ML estimates for real and hypothetical materials (not first-principles results):

With ML-r2SCAN, we obtain for ZrV3Zn15Ag [P4/mmm, #123] a light transmittance τv of a 10 nm layer of 20 %.
With ML-r2SCAN, we obtain for La2AlSn2 [C2/m, #12] a light transmittance τv of a 10 nm layer of 26 %.
Calculations on Ca7Sc4TaGa12Rh16 [P4mm, #99] with ML-r2SCAN yield a light transmittance τv of a 10 nm layer of 29 %.
With ML-r2SCAN, we obtain for Mg5AgAl [C2/c, #15] a light transmittance τv of a 10 nm layer of 17 %.
With ML-r2SCAN, we obtain for Ca4AuZn3 [P4/mmm, #123] a light transmittance τv of a 10 nm layer of 51 %.
With ML-r2SCAN, we obtain for Ta2Ti3TePS2 [R32, #155] a light transmittance τv of a 10 nm layer of 24 %.
Calculations on Zr2RuGe2 [C2/m] with ML-r2SCAN yield a light transmittance τv of a 10 nm layer of 23 %.
With ML-r2SCAN, we obtain for La3Sc2Cu2Si5Pd3 [P2_1/c, #14] a light transmittance τv of a 10 nm layer of 27 %.
Calculations on Sr2NiAsN [P4/mmm, #123] with ML-r2SCAN yield a light transmittance τv of a 10 nm layer of 59 %.
Calculations on HfPt4Ir [F-43m, #216] with ML-r2SCAN yield a light transmittance τv of a 10 nm layer of 17 %.
With ML-r2SCAN, we obtain for CaPt3Si2 [C2/m, #12] a light transmittance τv of a 10 nm layer of 31 %.
With ML-r2SCAN, we obtain for HfNi2Si3 [I4/mmm, #139] a light transmittance τv of a 10 nm layer of 23 %.